This document contains no calculations or measurements, only machine-learned estimates of what each named method would give. Some random noise has been added.

For the minimum segregation energy (interface minus semiconductor interior, at the most favourable site) of the Ni2Si (Co2Si type)/Ge (110) heterointerface hosting interstitial vanadium (remark: an idealized interface), ML-r²SCAN yields -2.1 eV.
If you need the interfacial segregation energy (energy at the preferred interface site, taking the semiconductor interior as zero) for the Mo3Ge/SiGe (110) interface with one Ru atom in an interstitial position (remark: an idealized interface), ML-r²SCAN gives -2.6 eV.
With exchange and correlation described by ML-r²SCAN, the interfacial segregation energy (energy at the preferred interface site, taking the semiconductor interior as zero) for Ta at an interstitial site where V3Ge meets Si (100) (remark: an idealized interface) is about -3.2 eV.
The ML-r²SCAN result for the interface segregation energy (referenced to the dopant inside the semiconductor, negative if the best interface site attracts it) of the Zn_i defect sitting between the YGa6 (relaxed from COD 1523759) film and the Si (100) surface (remark: an idealized interface) is -1.7 eV.
The ML-r²SCAN value of the minimum segregation energy (interface minus semiconductor interior, at the most favourable site) for an interface between TiNi2Ga and SiGe (100) containing interstitial Ru (remark: an idealized interface) is about -1.9 eV.
The predicted interfacial dopant segregation energy for Na at an interstitial site at an interface site in the Yb/Si (110) stack (remark: an idealized interface), using ML-r²SCAN, is -1.8 eV.
ML-r²SCAN puts the best-site segregation energy for substitutional B located at the Ge (111)/Os boundary (remark: an idealized interface) at about -0.4 eV.
The predicted bulk-to-interface transfer energy (dopant energy at the best interface site minus that in the semiconductor) for substitutional Be at the SiGe (100) face beneath a layer of Gd (remark: an idealized interface), using ML-r²SCAN, is -1.5 eV.
Checked the ML-r²SCAN dopant segregation energy (positive if the dopant prefers the semiconductor interior to every interface site) for the Ag interstitial at an interface site in the Nb2Se/Si (100) stack (remark: an idealized interface) and got -1.8 eV.
With the ML-r²SCAN functional, the minimum segregation energy (interface minus semiconductor interior, at the most favourable site) for Os (hcp) on SiGe (100) with an extra Li atom between lattice sites at the interface (remark: an idealized interface) works out to about -1.1 eV.
The value we adopt for the ML-r²SCAN bulk-to-interface transfer energy (dopant energy at the best interface site minus that in the semiconductor) of Se substituting for Si at the plane of contact between ScIn3 and Si (100) (remark: an idealized interface) is -2.98 eV.
Within the ML-r²SCAN approximation, the dopant segregation energy (best interface site relative to the semiconductor interior, negative if the interface is preferred) for an interface between Ni4B3 (relaxed from COD 1510942) and Si (100) containing the P_Si substitutional defect (remark: an idealized interface) takes the value about -0.8 eV.
Note that the ML-r²SCAN segregation energy (negative when the best interface site is more stable than a site inside the semiconductor) for a single Nb interstitial sitting between the Nb3Rh film and the SiGe (110) surface (remark: an idealized interface) is about -3.2 eV.
The segregation energy per dopant atom for Cr at an interstitial site in the interfacial region of Cr/SiGe (100) (remark: an idealized interface), according to ML-r²SCAN, is -2.18 eV.
For the interfacial segregation energy (energy at the preferred interface site, taking the semiconductor interior as zero) for an extra C atom between lattice sites at the junction of LaGa2 and Si (100) (remark: an idealized interface), the ML-r²SCAN value is about -1.7 eV.
Q: What is the ML-r²SCAN bulk-to-interface transfer energy (dopant energy at the best interface site minus that in the semiconductor) for the Zr (hcp)/Ge (100) heterointerface hosting the Pt_i defect (remark: an idealized interface)? A: about -2.8 eV.
